Estimated by a model fitted to DFT

* zinc-blende BN, Y at a site normally held by B next to substitutional In on the B site: ML-estimated HSE06 (remark: shallow levels aren't counted) transition level above valence band (+1/0) 0.86 eV
* wurtzite AlN in P63mc, complex of substitutional manganese on the aluminum sublattice and a strontium atom occupying an aluminum site: ML-estimated HSE06 (remark: shallow levels aren't counted) location of ε(-1/-2) above the valence band edge 3.17 eV
* silicon, nearest-neighbour pair of one Ag atom in place of a host Si atom and an interstitial Li atom: ML-predicted HSE06 (remark: shallow levels aren't counted) 0/-1 thermodynamic level (from VBM) 0.77 eV
* HfZrO4 in Pc, Br on O's site next to interstitial Cu, an ordered alloy: estimated HSE06 (remark: shallow levels aren't counted) 0/-1 ionization level above the VBM 5.13 eV
* 2H-WS2 in P63/mmc, extra Na atom between lattice sites and the Li_W substitutional defect on neighbouring sites: ML-HSE06 (remark: shallow levels aren't counted) transition level above valence band (-1/-2) 0.5 eV
* α-Al2O3, As on Al's site next to Si on Al's site: estimated HSE06 (remark: shallow levels aren't counted) location of ε(+1/-1) above the valence band edge 5.53 eV
* monoclinic ZrO2, Cd_Zr-Cl_O complex: ML-predicted HSE06 (remark: shallow levels aren't counted) thermodynamic charge transition level (+3/+1) from the valence band 0.59 eV
* sphalerite ZnTe, single Fe atom replacing Zn paired with a single Zn vacancy at nearest-neighbour distance: ML-estimated HSE06 (remark: shallow levels aren't counted) transition level for -1/-2 relative to the VBM 0.73 eV
* sphalerite (ZnS), O_S-P_Zn complex: estimated HSE06 (remark: shallow levels aren't counted) transition level above valence band (0/-1) 2.31 eV
* C-type Y2O3, Cl_O-N_O pair: surrogate HSE06 (remark: shallow levels aren't counted) energy of the -1/-2 transition above the valence band top 5.55 eV
* zircon-type HfSiO4, V_Si-Na_i pair: ML-HSE06 (remark: shallow levels aren't counted) (0/-3) level measured from the valence band maximum 2.58 eV
* wurtzite GaN in P63mc, one Hf atom in place of a host Ga atom adjacent to an empty Ga lattice site: ML-estimated HSE06 (remark: shallow levels aren't counted) ε(+1/0) above the valence band maximum 0.79 eV
* diamond (C), B_C substitution next to Zn substituting for C: ML-predicted HSE06 (remark: shallow levels aren't counted) +1/0 level relative to the VBM 0.58 eV
* monoclinic HfO2, Mg substituting for Hf paired with an O interstitial: ML-predicted HSE06 (remark: shallow levels aren't counted) transition level above valence band (-2/-4) 3.04 eV
* ZB GaAs, Nb_Ga-Ta_Ga complex: ML-estimated HSE06 (remark: shallow levels aren't counted) transition level above valence band (+1/0) 0.93 eV
* hexagonal La2O3, nearest-neighbor pair of Hf at a La site and C on the La site: estimated HSE06 (remark: shallow levels aren't counted) transition level for -5/-6 relative to the VBM 5.16 eV
* rutile SnO2 in P42/mnm, In substituting for Sn paired with a Li atom at an interstitial site: ML-estimated HSE06 (remark: shallow levels aren't counted) ε(+1/0) − E_V 0.19 eV
* cubic Sc2O3 in Ia-3, N_O-Mn_i complex: ML-estimated HSE06 (remark: shallow levels aren't counted) +1/0 level, VBM-referenced 3.35 eV
* β-Ga2O3, Cd on Ga's site next to Re on Ga's site: ML-HSE06 (remark: shallow levels aren't counted) thermodynamic charge transition level (0/-1) from the valence band 3.99 eV
* β-Si3N4, first-neighbour pair formed by a single Al atom replacing Si and Sb at a site normally held by Si: ML-HSE06 (remark: shallow levels aren't counted) (0/-2) level measured from the valence band maximum 4.04 eV
* quartz (SiO2) in P3221, #154, complex formed by vanadium at an interstitial site and Al on the Si site: surrogate DFT-HSE06 (remark: shallow levels aren't counted) transition level above valence band (-1/-2) 7.68 eV
* zinc-blende GaP, Zr on the Ga sublattice and Na on the Ga sublattice on neighbouring sites: ML-HSE06 (remark: shallow levels aren't counted) 0/-1 ionization level above the VBM 0.28 eV
* orthorhombic Si2N2O, chlorine on the oxygen site next to a copper interstitial: ML-HSE06 (remark: shallow levels aren't counted) E(0/-2) − E_VBM 5.66 eV
* zinc-blende InP, nearest-neighbour pair of K substituting for In and Sc substituting for In: estimated HSE06 (remark: shallow levels aren't counted) (-1/-2) level measured from the valence band maximum 0.6 eV
* rhombohedral LaAlO3 in R-3c, first-neighbour pair formed by Ti substituting for Al and Ni substituting for La: ML-HSE06 (remark: shallow levels aren't counted) +2/+1 level, VBM-referenced 0.5 eV
* GaSb-I, F_Sb-Ge_Ga complex: ML-predicted HSE06 (remark: shallow levels aren't counted) transition level above valence band (+1/-1) 0.42 eV
* bixbyite In2O3, Be_In-Ca_In pair: surrogate HSE06 (remark: shallow levels aren't counted) energy of the +1/0 transition above the valence band top 0.75 eV
* cubic BAs in F-43m, Fe on the B sublattice with one Fe atom in an interstitial position as its nearest neighbour: estimated HSE06 (remark: shallow levels aren't counted) +2/+1 charge-state transition energy above the VBM 0.02 eV
* 4H-silicon carbide, complex formed by vanadium substituting for silicon and interstitial copper: ML-estimated DFT-HSE06 (remark: shallow levels aren't counted) ε(+1/0) − Ev 1.38 eV
* rutile GeO2 in P42/mnm, nearest-neighbor pair of a Cu_i interstitial and substitutional C on the Ge sublattice: ML-HSE06 (remark: shallow levels aren't counted) transition level above valence band (+3/+2) 0.1 eV
* rutile TiO2, Li on Ti's site next to Ta on Ti's site: ML-HSE06 (remark: shallow levels aren't counted) ε(+1/0) − E_V 0.28 eV
* CuAu-type InGaAs2, C on As's site next to Na on Ga's site, an ordered alloy: estimated HSE06 (remark: shallow levels aren't counted) ε(0/-1) referenced to the valence band edge 0.13 eV